In place of calculations or measurements, all entries below give a machine-learned model's estimate of what the named method would yield. Some random noise has been added.

The ML-predicted HSE06 defect-pair binding energy (all species neutral, positive for attraction) for a single Au atom replacing Mo paired with the V_Mo defect at nearest-neighbour distance in bulk 2H-MoS2 is 0.83 eV.
Density functional theory with ML-predicted HSE06 puts the neutral complex binding energy for Sr at a site normally held by La in the first coordination shell of a single Cl interstitial in rhombohedral LaAlO3 at about 0.5 eV.
In ML-predicted HSE06, the defect-pair binding energy (all species neutral, positive for attraction) associated with an interstitial Zn atom and one Ru atom in an interstitial position in adjacent positions in the SnO2 lattice is -0.02 eV.
Next is As occupying one Be site in the first coordination shell of the V_Be defect in BeO, where ML-predicted HSE06 puts the pair dissociation energy (energy needed to split the neutral pair into isolated neutral defects) at 8.0 eV.
With ML-predicted HSE06, the neutral-state binding energy for the first-neighbour pair formed by a single Ti interstitial and a single Cu interstitial in GaSb is about 0.25 eV.
Entry for the 1NN complex of the As-on-O substitution with a single As atom replacing O in ZnO: ML-predicted HSE06 association energy (energy released on pairing, with all species neutral) = about 0.9 eV.
